Al3 Ti1 Zr2 in P4/mmm, tetragonal
functional: ML-r²SCAN
G-modulus: 64 GPa

Pm-3m KZnF3(110) on I-42d CuInSe2(101)
functional: ML-r²SCAN+rVV10 with HSE06 band edges
band offset VBM(KZnF3) − VBM(CuInSe2): -3.85 eV

Na1 O9 Pd2 Pt1 Ti6 in P-1, triclinic
functional: ML-r²SCAN+U
incompressibility: 152 GPa

monolayer germanium monosulfide in contact with yttrium(0001)
functional: ML-r²SCAN+rVV10 with HSE06 band edges
remark: this method failed a lab check
φ_Bn: 1.15 eV

Ge2 Sn2 Sr1 Tb1 in P6/mmm, hexagonal
functional: ML-r²SCAN
ΔE_f: -0.53 eV/atom

Cu1 Ge1 Li1 Se4 Sr1 in I-4, tetragonal
functional: ML-r²SCAN, quasi-harmonic to first order
r2SCAN-calculated average linear thermal expansivity at room temperature: 16.5 ppm/°C

Rh1 Si3 in I4/mmm, tetragonal
functional: ML-r²SCAN
plasma frequency ω_p: 4.91 eV

Ba1 Se3 in P-421m, tetragonal, (101) slab
functional: ML-r²SCAN+rVV10
E_vac − E_VBM: 4.79 eV

film of P63/mmc Nb4AlC3(0001) on Cmc21 barium magnesium fluoride (010)
functional: ML-r²SCAN+rVV10 with HSE06 band edges
remark: this method failed a lab check
φ_Bn: 2.11 eV

Pnma NaMgF3(010) on Fm-3m BaSe(100)
functional: ML-r²SCAN+rVV10
remark: this method failed a lab check
work of separation per unit area: 0.65 J m-2

Ca2 H2 Li1 N1 in Pnma, orthorhombic, at a temperature of 300 K
functional: ML-r²SCAN
monoisotopic lattice thermal conductivity: 5.6 W/mK

glassy W–Hf–Mg–O (21.6 at.% W, 3 at.% Hf, 2.4 at.% Mg and 73 at.% O)
functional: ML-r²SCAN+rVV10
remark: a learned potential made the glass
energy of formation ΔE_f: -2.42 eV/atom

amorphous Si89Ti5H6 at 3.199 g/cm³
functional: ML-r²SCAN+rVV10
remark: a learned potential made the glass
modulus of elasticity: 182 GPa

Bi1 In1 N2 in P3m1, trigonal
functional: ML-r²SCAN
remark: without LO-TO splitting
highest-frequency Γ mode without LO–TO splitting: 582 cm-1

K3 S8 Sn1 Y3 in R-3m, rhombohedral
functional: ML-r²SCAN
hole effective mass: 1.20 m0

Sr2AgCo3 in Fddd
functional: ML-r²SCAN
estimated energy gap: 0.00 eV

P42/mnm magnesium fluoride (100)/R-3m RbHoO2(10-14) heterojunction, fit 3
functional: ML-r²SCAN+rVV10 with HSE06 band edges
remark: 4f levels left out
band offset VBM(MgF2) − VBM(RbHoO2): -4.71 eV

Ag1 Al6 La1 in P4/mmm, tetragonal
functional: ML-r²SCAN
plasma frequency ω_p: 3.57 eV

Ni4 Sb1 Sc1 Te2 in Pc, monoclinic
functional: ML-r²SCAN
ΔE_f: -0.45 eV/atom

amorphous Zr74Si15N11 oxide
functional: ML-r²SCAN with HSE06's shift
remark: a learned potential made the glass; this method failed a lab check
estimated Tauc gap energy E_T: 4.64 eV

K4 Mg8 Mn3 Ni1 O30 Si8 in R3m, rhombohedral
functional: ML-r²SCAN+U
remark: without LO-TO splitting
highest-frequency Γ mode without LO–TO splitting: 1051 cm-1

glassy Al–Bi–Zn–O (21.4 at.% Al, 17 at.% Bi, 2 at.% Zn and 59.6 at.% O)
functional: ML-r²SCAN with HSE06's shift
remark: a learned potential made the glass; this method failed a lab check
estimated Tauc gap energy E_T: 3.69 eV

ordered CuAlTe0.5Se1.5 in C2, monoclinic, Si_Al defect
functional: ML-HSE
remark: further charges may be stable
transition level ε(1+/0) measured from the VBM: 1.62 eV

interface between osmium(0001) and tantalum disilicide (10−11)
functional: ML-r²SCAN+rVV10
remark: this method failed a lab check
interface separation energy: 4.49 J m-2

Sc3Hf2N4 in P-3m1
functional: ML-rev-vdW-DF2
ΔE_f: -1.86 eV/atom

(CO)(AsF6) in P-1, (001) surface
functional: ML-r²SCAN+rVV10
E_vac − E_VBM: 9.68 eV

crystalline NbPt/alumina, with 4.5 interfacial O atoms per nm²
functional: ML-r²SCAN
remark: a learned potential made the glass
unrelaxed work of separation: 2.70 J m-2

S1 Se1 Zr1 in R3m, rhombohedral, Fe_Zr defect, at the chemical potential limit most favorable to the defect
functional: ML-r²SCAN+rVV10 with HSE06 band edges
remark: further charges may be stable
formation energy ΔE_f with the Fermi level at the center of the bandgap: 1.37 eV

ordered Ba0.5Ca0.5HfO3 in Amm2, orthorhombic, (010) slab
functional: an ML model of the study of adsorption in HSE06 (starting from r²SCAN's structures)
adsorption energy E_ads of H at the HSE06 level: 0.83 eV

Br6 Na1 O2 U2 in Immm, orthorhombic
functional: ML-HSE
electronic dielectric constant: 3.85

Pm-3n niobium-tin(100)/Pnma zirconium monogermanide (001) stack
functional: ML-r²SCAN+rVV10
remark: this method failed a lab check
work of separation per unit area: 3.17 J m-2

Ba2 F20 Ni1 Zr3 in P-4, tetragonal
functional: ML-r²SCAN
ΔE_f: -3.59 eV/atom